Surrogate-model predictions (not first-principles results).

compound	symmetry	functional	formation energy per atom [eV per atom]
BiGd2O4Br	Cmcm	ML-r2SCAN	-2.79
Pt6SnCu8Ga	Immm	ML-r2SCAN	-0.25
MgBa6Si2	Immm	ML-r2SCAN	-0.24
C12H22Br2MgN10O6	P-1	ML-r²SCAN+rVV10	-0.46
InCu2O2	R-3m	ML-r2SCAN	-0.86
Cs4SiAt3I6	Cc	ML-r²SCAN+D4	-1.10
InPaTa3	C2/m	ML-r2SCAN	-0.02
Pt3Sr7	Pnma	ML-r2SCAN	-0.64
NiMnTaMgO6	I-42m	ML-r²SCAN+U	-2.42
KTP-type KSnO5P	-	ML-r2SCAN	-2.27
AlRhMnHf	I-4m2	ML-r2SCAN	-0.65
AgLaBaS3	C2/m	ML-r²SCANh	-1.96